| formula | space group | system | theory | remark | result |
|---|---|---|---|---|---|
| Ba13Al2Cu5Si | Cmmm | - | ML-DFT (r2SCAN) | - | formation energy per atom -0.08 eV per atom |
| Sr(N3)2 (strontium azide) | Fddd | migration of the nitrogen vacancy, ion charge: -3, path: the easiest | ML-HSE06 on a learned potential's paths | - | activation barrier for hopping 0.68 eV |
| Al2N | I-43m | - | ML-hybrid DFT (HSE06) | - | estimated Eg 0.00 eV |
| RaCo4Bi4Sb8 | P4/mbm | - | ML-hybrid DFT (HSE06) | - | estimated Eg 0.00 eV |
| Sn2GeBi6O15 | P21 | - | ML-DFT (r2SCAN) | - | electronic contribution to the dielectric constant from r2SCAN 5.13 |
| CaMnBe4Al2P6 | Fdd2 | - | ML-DFT (r2SCAN) | - | elastic shear modulus 55 GPa |
| P63/mmc K3Bi(10-11) on P4/nmm Ba2OTe(001) | - | - | ML-r²SCAN+rVV10 with HSE06 band edges | - | VBM of K3Bi relative to Ba2OTe 1.73 eV |
| NaCoHfS3 | P21/m | Hf_Na + Na_Hf antisite pair, charge: 0 | ML-DFT (r2SCAN) | - | close anti-site pair energy 2.31 eV |
| Ti24H34O14 | P-1 | - | ML-r²SCAN+rVV10 | - | formation energy per atom -1.37 eV per atom |
| interface of Hg0.0625Zn0.9375S0.5Te0.5 with AlGaP (Al fraction 0.3125), strained to GaAs (001) | - | - | ML-HSE06+SOC | this method failed a lab check | CBM of Al0.3125Ga0.6875P relative to Hg0.0625Zn0.9375S0.5Te0.5 -0.28 eV |
| Mg3InPO6 | R3m | - | ML-DFT (r2SCAN) | - | static relative permittivity 13.6 |
| BiY3(AsO4)4 | Cm | - | ML-hybrid DFT (HSE06) | - | estimated Eg 5.01 eV |
| Cs4Cu2Cd5S8 | C2 | - | ML-DFT (r2SCAN) | - | hole effective mass mh* 3.6 m_e |
| CsRb3Fe4Se8 | C2/c | - | ML-r²SCAN+rVV10 | - | formation energy per atom -0.90 eV per atom |
| CaB4 | Pnma | (210) surface | ML-DFT (r2SCAN) | - | ΔE_F* (r2SCAN) -2.62 eV |
| copper gallium sulfide (101) with a RbHoS2(10-14) overlayer | - | - | ML-r²SCAN+rVV10 | this method failed a lab check | work of separation 0.60 J m-2 |